ML-r2SCAN+rVV10 with HSE06 band edges predicts that a native S interstitial (S_i) in MgZn3S4 [P-43m, no. 215] (at the defect's most favorable μ limit) (remark: further charges may be stable) has a formation energy with the Fermi level at midgap of 1.88 eV.
ML-r2SCAN+rVV10 predicts that the MnTa4Se8(10-12) surface [P6_3/mmc, no. 194] has an electron work function of 4.82 eV.
ML-DFT (r2SCAN) predicts that Ba3Ni deposited on a-Al2O3 (remark: a learned potential made the glass; this method failed a lab check) has an effective gate work function φ_m,eff of 3.23 eV.
ML-DFT (r2SCAN) predicts that Ti2Ni12P7 [P-6, no. 174] has a bulk elastic modulus of 205 GPa.